# Predictions of a model fitted to DFT for real and hypothetical materials (not simulated directly)

Formula; Symmetry; System; Functional; Remark; Result
tetragonal Y3Pu3Fe2CoRu4; P4/mmm; -; ML-DFT (r2SCAN); -; bulk modulus K 105 GPa
monolayer α-In2Se3 (octahedral In down) on Zr(10-10); -; -; ML-r2SCAN+rVV10 with HSE06 band edges; this method failed a lab check; n-type Schottky barrier 0.10 eV
triclinic C16H14CoN4O2S2; P-1; -; ML-r2SCAN+rVV10; -; CBM effective mass 10.7 m0
tetragonal Mn4Sb2O9; I-42m; -; ML-r2SCAN+U; -; CBM effective mass 0.34 m0
monoclinic indium selenide chloride (40-1) surface; C2/m; -; ML-r2SCAN+rVV10; -; surface energy σ 0.19 J/m^2
Ni2Al6O11; P-3; -; ML-r2SCAN+U+rVV10; -; predicted band gap Eg 4.07 eV
SmSc4CdSi10Mo8; Pmmm; -; ML-DFT (r2SCAN); -; resistivity ρ at 300 K 79 μΩ-cm
PdTe2/monolayer SnS2 junction; -; -; ML-r2SCAN+rVV10; -; ideal work of separation (unrelaxed) 0.24 J/m^2
monoclinic Na3CoF7 (100) surface; Cm; from the bulk band edges; ML-r2SCAN+U; -; ionization potential 7.73 eV
rhombohedral ScFe3Si7; R-3c; -; ML-DFT (r2SCAN); -; ħω_p 1.78 eV
a-P0.8Be0.2O2.2/GaN insulator-semiconductor interface; -; -; ML-r2SCAN with hybrid band edges; "a learned potential made the glass; this method failed a lab check"; conduction band offset (P0.8Be0.2O2.2 relative to GaN) 4.83 eV
Li2Sn(OH)6 (2L); -; -; ML-r2SCAN+rVV10; this method failed a lab check; energy per unit area required to separate the layers 0.463 J/m^2
amorphous Ba0.5Hf0.5O1.29N0.14 on GaN; -; -; ML-r2SCAN with hybrid band edges; "a learned potential made the glass; this method failed a lab check"; conduction band offset (Ba0.5Hf0.5O1.29N0.14 relative to GaN) 1.60 eV
F-43m InSb(100) on R-3m MgCN2(01-12); -; -; ML-r2SCAN+rVV10; this method failed a lab check; work per unit area to separate the interface into two free surfaces 0.34 J/m^2
orthorhombic RaSrZr2O6 (100) surface; Imm2; -; ML-RPBE; -; RPBE ΔE_ads(*O) 1.77 eV
RbBeBr3; C2/m; -; ML-r2SCAN+rVV10; -; mh 3.13 m0
a-Zr0.38B0.33Hf0.29O1.015N0.547; -; -; ML-r2SCAN+rVV10; a learned potential made the glass; density 6.14 g/cm3
Cu(001) on SiO2(100) (rutile structure); -; -; ML-r2SCAN+rVV10 with HSE06 band edges; -; n-type Schottky barrier 2.26 eV
CuPdBr6; C2/m; -; ML-r2SCAN+rVV10; -; mh 2.03 m0
ScTa6Sn6; P6/mmm; -; ML-DFT (r2SCAN); -; bulk modulus K 140 GPa
Si1−xGex (x = 0.90625)/In0.5Al0.5As0.125P0.875 interface (substrate: Si(001)); -; -; ML-HSE06 with spin–orbit coupling; this method failed a lab check; valence band offset (Si0.09375Ge0.90625 relative to In0.5Al0.5As0.125P0.875) 1.14 eV
hexagonal Hf5Pb3Se (10-10) surface; P63/mcm; -; ML-DFT (r2SCAN); -; workfunction 4.30 eV
β-AlxIn1−xGaO3 (x = 0.5)/β-(AlxGa1−x)2O3 (x = 0.625) interface (substrate: β-Ga2O3(001)); -; -; an ML model of a dielectric-dependent hybrid with spin–orbit coupling; this method failed a lab check; valence band offset (β-Al0.5In0.5GaO3 relative to β-Al1.25Ga0.75O3) 0.43 eV
hexagonal carbon (10-11) surface; P63/mmc; -; ML-r2SCAN+rVV10; -; surface energy σ 3.08 J/m^2
K in Ag at 600 K; -; -; ML-DFT (r2SCAN); -; ΔG_seg (bulk → GB) -0.82 eV
a-Y0.56Ti0.31Si0.13O1.428N0.195; -; -; ML-DFT (r2SCAN); a learned potential made the glass; static dielectric constant 19.6
β-Al0.5In0.25Ga1.25O3/β-Al1.5In0.5O3 on β-Al1.5In0.25Ga0.25O3(010); -; -; an ML model of a dielectric-dependent hybrid with spin–orbit coupling; this method failed a lab check; conduction band offset (β-Al1.5In0.5O3 relative to β-Al0.5In0.25Ga1.25O3) 0.58 eV
Ba4Ti14Al23; Cmmm; -; ML-DFT (PBEsol); -; resistivity ρ at 300 K 102 μΩ-cm
VS2/monolayer Bi2Te3 junction; -; -; ML-r2SCAN+rVV10; -; ideal work of separation (unrelaxed) 0.29 J/m^2
cubic Ta3Ir (100) surface; Pm-3n; -; ML-DFT (r2SCAN); -; workfunction 4.29 eV
monoclinic Mg2ZnW3O12; C2/c; (Mg_O + O_Mg) defect complex, charge: 0; ML-DFT (r2SCAN); -; close anti-site pair energy 6.79 eV
tetragonal Sc2UO6; P42/mnm; -; ML-DFT (r2SCAN); -; r2SCAN-BTE orientationally averaged lattice thermal conductivity at room temperature in the isotopically pure limit 9.7 W/m·K